These calculated values have been blurred a little, so none is exact.

For the barrier height for holes going from β-Al0.75Ga1.25O3 to β-Al0.5In0.25Ga1.25O3 of β-Al0.75Ga1.25O3/β-Al0.5In0.25Ga1.25O3 on β-Al0.5In0.25Ga1.25O3(010) (remark: this method failed a lab check: barrier for holes), approximate dielectric-dependent hybrid + spin-orbit coupling yields 0.07 eV.
Next is GaAs0.1875Sb0.8125/InP on GaAs0.1875Sb0.8125(001), where approximate HSE06 + spin-orbit coupling puts the barrier height for holes going from GaAs0.1875Sb0.8125 to InP at about 0.7 eV.
Note on the InP/In0.25Al0.375Ga0.375As heterojunction, coherently strained to (001)-oriented InP: barrier height for holes going from InP to In0.25Al0.375Ga0.375As with approximate HSE06 + spin-orbit coupling is -0.46 eV.
The barrier height for holes going from GaSb to In0.125Al0.875As0.25Sb0.75 that approximate HSE06 + spin-orbit coupling assigns to the GaSb/In0.125Al0.875As0.25Sb0.75 heterojunction, coherently strained to (001)-oriented GaSb is about 0.42 eV.
For AgNbO3/Ba0.5Ca0.5TiO3 on AgNbO3(001), the barrier height for holes going from AgNbO3 to Ba0.5Ca0.5TiO3 expected from approximate dielectric-dependent hybrid + spin-orbit coupling is about 0.41 eV.
Going by approximate HSE06 + spin-orbit coupling, the barrier height for holes going from GaAs0.6875P0.3125 to In0.3125Ga0.6875As for the GaAsP (P content 31.25%)/InGaAs (In content 31.25%) heterojunction, coherently strained to (001)-oriented GaAs should be about -0.36 eV.
For the barrier height for holes going from NaTa0.25Nb0.75O3 to SrTiO3 of the NaTa0.25Nb0.75O3/SrTiO3 heterojunction, coherently strained to (001)-oriented NaTa0.25Nb0.75O3, approximate dielectric-dependent hybrid + spin-orbit coupling yields about -0.47 eV.
According to approximate HSE06 + spin-orbit coupling, the barrier height for holes going from Al0.3125Ga0.6875N to GaN for the AlGaN (Al content 31.25%)/GaN heterojunction, coherently strained to (0001)-oriented GaN (remark: this method failed a lab check: barrier for holes) equals about -0.21 eV.
With exchange and correlation described by approximate HSE06 + spin-orbit coupling, the barrier height for holes going from Hg0.375Cd0.625S0.6875Te0.3125 to In0.25Al0.75P0.25Sb0.75 for the Hg0.375Cd0.625S0.6875Te0.3125/In0.25Al0.75P0.25Sb0.75 heterojunction, coherently strained to (110)-oriented InAs is about -0.68 eV.
The table lists the approximate HSE06 + spin-orbit coupling barrier height for holes going from Al0.3125Ga0.6875As0.125P0.875 to GaAs0.125P0.875 for the Al0.3125Ga0.6875As0.125P0.875/GaAsP (P content 87.5%) heterojunction, coherently strained to (001)-oriented GaP as -0.26 eV.
